Machine-learning estimates, not calculations

1. P63/mmc Pt2Si3(0001) on F-43m GaAs(110): surrogate r2SCAN+rVV10 (remark: this method failed a lab check: work of separation) work of separation W_sep 1.18 J/m^2
2. Ta4AlC3 (0001) [P63/mmc] on Ti3InN (100) [Pm-3m]: surrogate r2SCAN+rVV10 work of separation W_sep 3.94 J/m^2